1. TiN(001) on ZnAl2O4(001) (spinel structure): ML-r2SCAN+rVV10 with HSE06 band edges Schottky barrier Φn 1.4 eV
2. Sb(0001) on Hf-ended SrHfO3(010) (orthorhombic perovskite structure): ML-r2SCAN+rVV10 with HSE06 band edges Schottky barrier Φn 3.4 eV